Calculated results with some random noise added

approximate hybrid DFT (HSE06) gives B on Ga's site next to interstitial Ga in wurtzite GaN (P63mc) (remark: B_Ga–Ga_i(+3) has rearranged away from the named sites) an E_bind ((B_Ga–Gaᵢ)••• from B_Ga× + Gaᵢ•••, energy released on pairing) of 3.42 eV. approximate hybrid DFT (HSE06) predicts that a pair made of a tin dopant on a hafnium site and a lanthanum dopant on a hafnium site in monoclinic hafnia (P2₁/c) has an E_bind (neutral defects, energy released on pairing) of 0.7 eV. approximate hybrid DFT (HSE06) predicts that a pair made of a sulfur dopant on a carbon site and a phosphorus dopant on a carbon site in 4H-silicon carbide (P6₃mc) has an E_bind ((P_C–S_C)• from P_C• + S_C×, energy released on pairing) of -0.22 eV.